These calculated values have been blurred a little, so none is exact.

System: the Ti–La complex (Ti_{Hf}–La_{Hf}) in ordered Hf0.5Zr0.5O2 (Pc, an ordered alloy) (remark: the host may rearrange around La_Hf–Ti_Hf(+1); the host may rearrange around La_Hf(+1)); functional: approximate PBE0; binding energy (positive if they attract) (La_Hf(+1) + Ti_Hf(0) → La_Hf–Ti_Hf(+1)): 0.50 eV.
The lowest energy found relative to the nearest pair (charge 0, 4.5 Å apart) that approximate r2SCAN meta-GGA assigns to the P–As complex (P_{N}–As_{N}) in gallium nitride (GaN) is about -0.05 eV.
At the approximate r2SCAN meta-GGA level, the free energy of segregation to grain boundaries for molybdenum containing dissolved bromine at 850 kelvin is -1.32 eV.
Note that the approximate r2SCAN+rVV10 with HSE06 band edges electron barrier from the lower sheet into the upper for the 2D heterostructure MoxW1−xS2 (x = 0.5)/GeSe is -1.03 eV.
[approximate HSE06 + spin-orbit coupling] The hole barrier from the first layer into the second for the interface of AlxGa1−xAs (x = 0.5) with InxAl1−xAs (x = 0.0625), (001) orientation, at the in-plane lattice constant of Al0.6875Ga0.3125As is about 0.2 eV.
With exchange and correlation described by approximate r2SCAN meta-GGA, the migration barrier (along [1 0 0]) for F migration by the interstitial mechanism in HfO2 (Pca21, polar orthorhombic, charge -1) is about 0.49 eV.
Turning to vacancy-assisted diffusion of substitutional Sc on Al sites in θ-aluminum oxide (C2/m, 3- charge state), the approximate HSE06 hybrid DFT top of the highest hop in which the guest moves amounts to 1.85 eV.
Within the approximate r2SCAN meta-GGA approximation, the energy relative to the main interface site (in place of Al, in the interior of In0.5Al0.5As) for Al- or In-site Fe at the In0.5Al0.5As-on-InP(001) interface (1.43×10¹⁴ per cm²) takes the value 0.14 eV.
The short answer is that the approximate HSE06 hybrid DFT binding energy (positive if they attract) (between neutral defects) for the Li–In complex (Li_{Ga}–In_{Ga}) in β-gallium(III) oxide is -0.05 eV.
At the approximate r2SCAN (VASP, relaxed) level, the segregation energy from the bulk for B_Si at the a-Co0.50Si0.50/Si contact (plane 3, site 1, 4 Si neighbours, sample 4) is about -0.7 eV.
Density functional theory with approximate HSE06 hybrid DFT puts the energy relative to the main interface site (in place of Ge, in the second atomic layer of Ge) for Be replacing Ge or Si at the interface between Ge and the Si(001) substrate (1.69×10¹⁴ per cm²) at 0.07 eV.
